Estimates for ideal, clean interfaces

With ML-predicted r2SCAN+rVV10, we obtain for P-3m1 PdTe2(0001) on P21/m ZrS3(001) (remark: this method failed a lab check: work of separation) a work of separation (WoS) of 0.32 J/m2.
Calculations on P-3m1 PdTe2(0001) on I41/amd Mg2NF(101) with ML-predicted r2SCAN+rVV10 (remark: this method failed a lab check: work of separation) yield a work of separation (WoS) of 0.53 J/m2.